Approximate values from a learned model for known or invented materials (not simulated directly).

We ran ML-r2SCAN+rVV10 on bilayer Bi2O3 (remark: this method failed a lab check) and found that its reversible work of separation per unit interface area is 0.414 J/m².
When Br_i in Br2 La2 Nb2 O7 (space group P-3m1) is calculated with ML-r2SCAN with HSE06 band edges (remark: further charges may be stable), the (0/-) charge transition level above the VBM is 1.55 eV.
We ran ML-HSE06 on Cu_Bi in YNiBi intermetallic (space group F-43m) (remark: further charges may be stable) and found that its (0/-) charge transition level above the VBM is 0.00 eV.
When (SnO2)0.825(MgO)0.116(Ga2O3)0.058 glass is calculated with ML-r2SCAN+rVV10 (remark: a learned potential made the glass), the per-atom formation energy is -1.86 eV per atom.
We ran ML-r2SCAN+rVV10 on lithium indium antimonide (LiInSb2) (space group Cmcm) and found that its formation energy from the elements is -0.24 eV per atom.
We ran an ML model of the study of a defect (r2SCAN+rVV10, against HSE06's band edges) on Ru_i in arsenic tritelluride (space group C2/m) (remark: further charges may be stable) and found that its ΔHf of the defect at EF = E_VBM + Eg/2 in its most favorable growth limit is 2.02 eV.
When Ba6PdS5 (space group C2/m) is calculated with ML-r2SCAN+rVV10 (remark: without LO-TO splitting), the top zone-centre optical mode is 207 cm⁻¹.
When Ti3ZrO8 (space group I-42m) is calculated with ML-HSE06, the electronic dielectric constant is 5.45.
We ran ML-r2SCAN on BiTiNbO6 (space group P-31c) and found that its me* is 1.14 m_e.
When copper tin oxide (CuSn3O4) (space group P-62c) is calculated with ML-r2SCAN, quasi-harmonic to first order, the direction-averaged linear expansion coefficient αL(300 K) computed with the r2SCAN functional is 14.7 ×10⁻⁶ K⁻¹.
When Al1 Ba6 Mn3 Sb1 Te12 (space group P21/m) is calculated with ML-PBEsol, the rigidity modulus is 14.5 GPa.
We ran ML-r2SCAN on Ce3Mg4Sc9C3N4 (space group C2/m) (remark: without LO-TO splitting) and found that its top zone-centre optical mode is 577 cm⁻¹.